Crystal	Space group	Theory	Remark	ω_max(Γ) [cm⁻¹]
Cu2FeSbO6	#1	ML-r²SCAN+U	without LO-TO splitting	689
NbV2AsO10	#146	ML-r2SCAN	without LO-TO splitting	1039
LiSrMgGaS4	#6	ML-r²SCAN+rVV10	without LO-TO splitting	440
Cs2LiVCl6	P-3m1	ML-r²SCAN+rVV10	without LO-TO splitting	362
C7H7ClN4O	Amm2	ML-r2SCAN	without LO-TO splitting	3318
ScTaSn	#129	ML-r2SCAN	without LO-TO splitting	240
CaPbTe2	P4/nmm	ML-r2SCAN	without LO-TO splitting	176
strontium superoxide	#2	ML-PBE0	without LO-TO splitting	1379
Ba2Ti18PbO33	#38	ML-r²SCAN+U	without LO-TO splitting	796
Li2Cr(GeO3)(PO4)	#4	ML-r²SCAN+U	without LO-TO splitting	1117
C14H16Na2F6N6O8S2	#12	ML-r²SCAN+rVV10	without LO-TO splitting	3533
Zn3Si4As8	#1	ML-r²SCAN+rVV10	without LO-TO splitting	431